Predictions of a model fitted to DFT for possibly hypothetical materials (not simulated directly).

ML-r²SCAN run on CsPaOS2 in P21/m, neutral O vacancy, O-rich finished: defect formation enthalpy ΔH_f = 5.77 eV
ML-r²SCAN run on Ga4Ti5O16 in C2/m finished: average LTC at room temperature excluding isotope scattering, from r2SCAN Boltzmann transport calculations = 4.9 W/m·K
ML-r²SCAN run on Nb3Pd2Se in P4/nmm finished: formation enthalpy = -0.42 eV/atom
ML-r²SCAN run on MgSnAs2 in I-42d finished: average LTC at room temperature excluding isotope scattering, from r2SCAN Boltzmann transport calculations = 13.9 W/m·K